Every entry in this file is a machine-learned estimate of what the listed functional would return, not a calculated or measured result. Some random noise has been added.

Based on ML-estimated DFT-r2SCAN, the interfacial segregation energy (energy at the preferred interface site, taking the semiconductor interior as zero) for silver at an interstitial site at the interface of W5Si3 on Si(111) (remark: an idealized interface) is estimated at -2.0 eV.
With the ML-estimated DFT-r2SCAN functional, the interface segregation energy (referenced to the dopant inside the semiconductor, negative if the best interface site attracts it) for hafnium at an interstitial site at an interface site in the a-Tb2O3/Si(001) stack (remark: an idealized interface; a learned potential made the glass) works out to -5.6 eV.
In ML-estimated DFT-r2SCAN, the segregation energy (negative when the best interface site is more stable than a site inside the semiconductor) associated with boron at a site normally held by Si at the junction of BaGe (relaxed from COD 2311050) and Si(001) (remark: an idealized interface) is about -0.41 eV.
Using ML-estimated DFT-r2SCAN, we find that the interface segregation energy (referenced to the dopant inside the semiconductor, negative if the best interface site attracts it) for the molybdenum interstitial at the Si(111) face beneath a layer of Rh2Si (remark: an idealized interface) is -2.26 eV.
Note on a single molybdenum interstitial at the boundary between Si(001) and a film of VH2 (remark: an idealized interface): bulk-to-interface segregation energy with ML-estimated DFT-r2SCAN is -1.9 eV.
